Estimated by a model fitted to DFT

Compound	Theory	Remark	Result
NiSi(001)/ErSb(100) interface	ML-predicted r2SCAN+rVV10	-	work of interfacial separation 1.62 J/m2
Co(0001) coating on Sr-terminated SrSnO3(010)	ML-predicted r2SCAN+rVV10	this method failed a lab check: a work of adhesion's change between two substrates	work of separation (WoS) 1.1 J/m2
Pm-3m TmMg(100) on I4/mmm BaO2(110)	ML-predicted r2SCAN+rVV10	this method failed a lab check: work of separation	work of interfacial separation 4.39 J/m2
Ga(100)/Li3As(10-10) interface	ML-predicted r2SCAN+rVV10	this method failed a lab check: work of separation	work of interfacial separation 0.94 J/m2